Estimates for ideal, clean interfaces

rhombohedral PdCoO2(0001) covered by hexagonal Ta5N6(0001) by ML-r2SCAN+rVV10 => work of separation 4.85 J m⁻²